Estimated by a model fitted to DFT

| compound | functional | remark | W_sep [J m⁻²] |
|---|---|---|---|
| P4/mmm TaRu(101) on R-3c Zr3O(0001) | ML-r2SCAN+rVV10 | - | 4.39 |
| Pm-3m YPt3(100) on Imm2 Cu2GeTe3(010) | ML-r2SCAN+rVV10 | - | 2.24 |
| film of cubic NbC(100) on face-centered cubic Ac(110) | ML-r2SCAN+rVV10 | - | 1.66 |
| P63/mmc WB2(0001) on P-3m1 Ge2As2Te5(0001) | ML-r2SCAN+rVV10 | this method failed a lab check: work of separation | 2.17 |
| film of α-Ti3AlC2(0001) on cubic Rb2Se(111) | ML-r2SCAN+rVV10 | this method failed a lab check: work of separation | 0.57 |
| Au(111) coating on BN(110) (zinc blende type) | ML-r2SCAN+rVV10 | this method failed its lab check | 0.73 |
| film of tetragonal CaHCl(001) on cubic CdTe(110) | ML-r2SCAN+rVV10 | - | 0.19 |
| I4/m Nb5Te4(100) on Fd-3m MgSc2S4(110) | ML-r2SCAN+rVV10 | this method failed a lab check: work of separation | 0.56 |
| film of cubic LaMg(110) on trigonal Cs2PtC2(10-10) | ML-r2SCAN+rVV10 | this method failed a lab check: work of separation | 0.27 |
| film of orthorhombic BiTi8O7(010) on body-centered cubic Mo(111) | ML-r2SCAN+rVV10 | - | 2.78 |
| Fm-3m ThN(100) on Pna21 BiInO3(110) | ML-r2SCAN+rVV10 | this method failed a lab check: work of separation | 2.57 |
| film of cubic YB6(111) on monoclinic ScAl3N4(010) [wurtzite (11-20)] | ML-r2SCAN+rVV10 | this method failed a lab check: work of separation | 2.09 |
| Im-3m Nb(110) on R-3c Zr3O(0001) | ML-r2SCAN+rVV10 | - | 4.34 |
| La(111) on LaOCl(001) (matlockite structure) | ML-r2SCAN+rVV10 | this method failed a lab check: a work of adhesion's change between two substrates | 0.63 |
| film of body-centered cubic Mo(100) on cubic LaMg(110) | ML-r2SCAN+rVV10 | - | 2.95 |
| P63/mmc Hf(10-10) on Pnma ZrPtGe(101) | ML-r2SCAN+rVV10 | - | 4.07 |
| Pnnm RuSb2(110) on R-3m Sr3V2O8(01-12) | ML-r2SCAN+rVV10 | - | 0.55 |
| Fm-3m Pt(111) on Fd-3m LuRh2(110) | ML-r2SCAN+rVV10 | - | 4.41 |
| film of tetragonal Nb3Si2(110) on trigonal TiSe2(0001) | ML-r2SCAN+rVV10 | - | 1.75 |
| film of hexagonal close-packed Os(10-10) on orthorhombic CaAg(001) | ML-r2SCAN+rVV10 | - | 2.85 |
| film of cubic LaPd3(100) on cubic CoSi(110) | ML-r2SCAN+rVV10 | - | 3.55 |
| film of cubic AlP(110) on tetragonal MgF2(100) | ML-r2SCAN+rVV10 | - | 0.87 |
| film of body-centered cubic W(100) on orthorhombic CaBr2(010) | ML-r2SCAN+rVV10 | this method failed a lab check: work of separation | 0.84 |
| Pt3Sn(111) on SnO2-ended BaSnO3(001) (cubic perovskite structure) | ML-r2SCAN+rVV10 | this method failed a lab check: a work of adhesion's change between two substrates | 1.6 |
| Ta(110) coating on Ti-terminated aluminium diboride-structured TiB2(0001) | ML-r2SCAN+rVV10 | this method has passed no lab check, and failed one on pairs that react | 5.16 |
| I4/mmm TaNi2(001) on I-42d AgInSe2(110) | ML-r2SCAN+rVV10 | this method failed a lab check: work of separation | 2.17 |
| film of hexagonal ZnO(11-20) on orthorhombic GdScO3(001) | ML-r2SCAN+rVV10 | - | 1.79 |
| film of cubic PbSe(100) on cubic MgSe2(100) | ML-r2SCAN+rVV10 | - | 0.71 |
| film of hexagonal Y5Ge3(10-10) on face-centered cubic Pt(111) | ML-r2SCAN+rVV10 | - | 4.4 |
| film of hexagonal Cd(10-10) on hexagonal close-packed Os(0001) | ML-r2SCAN+rVV10 | - | 2.66 |
| F-43m AlAs(110) on Pn-3m SiC2N4(110) | ML-r2SCAN+rVV10 | - | 0.82 |
| film of face-centered cubic Pd(110) on cubic Si(111) | ML-r2SCAN+rVV10 | this method failed a lab check: work of separation | 3.87 |